Learned estimates of DFT results for known or invented materials (not first-principles results).

With ML-r2SCAN, we obtain for monoclinic Ir19Ni3Ga12Ca in No. 8 a states at the Fermi level of 0.41 per eV per atom.
Calculations on tetragonal Ni2YSi2 in No. 129 with ML-r2SCAN yield a states at the Fermi level of 0.49 per eV per atom.
Calculations on orthorhombic Au5ZnSr6 in No. 71 with ML-r2SCAN yield a states at the Fermi level of 0.7 per eV per atom.
With ML-r2SCAN, we obtain for Al5ZnGa2 in I4/mmm a states at the Fermi level of 0.35 per eV per atom.
Calculations on tetragonal Ni4La2NP3 in No. 115 with ML-r2SCAN yield a states at the Fermi level of 0.46 per eV per atom.
Calculations on La4SnSbS2 in P2/m with ML-r2SCAN+rVV10 yield a states at the Fermi level of 0.33 per eV per atom.
Calculations on hexagonal AlGa3La3Ge2 in No. 189 with ML-r2SCAN yield a states at the Fermi level of 0.38 per eV per atom.
With ML-r2SCAN, we obtain for Ta11Co4Ca9 in Cmmm a states at the Fermi level of 0.66 per eV per atom.
Calculations on monoclinic RuPdFe in No. 9 with ML-r2SCAN yield a states at the Fermi level of 0.8 per eV per atom.
Calculations on orthorhombic Bi2Ir8Mg in No. 71 with ML-r2SCAN yield a states at the Fermi level of 0.64 per eV per atom.
With ML-r2SCAN, we obtain for trigonal Ba3As2ZrPo9 in No. 163 a states at the Fermi level of 0.29 per eV per atom.
With ML-r2SCAN+U, we obtain for cubic MnBiBa2O6 in No. 225 a states at the Fermi level of 0.10 per eV per atom.
Calculations on rhombohedral Ga11NiCa in No. 166 with ML-r2SCAN yield a states at the Fermi level of 0.33 per eV per atom.
Calculations on Ni9In2Mo in P4/mmm with ML-r2SCAN yield a states at the Fermi level of 0.36 per eV per atom.
With ML-r2SCAN, we obtain for Cu2As in Fm-3m a states at the Fermi level of 0.36 per eV per atom.
With ML-r2SCAN, we obtain for monoclinic Ga5Zn6Zr4Sm5 in No. 8 a states at the Fermi level of 0.48 per eV per atom.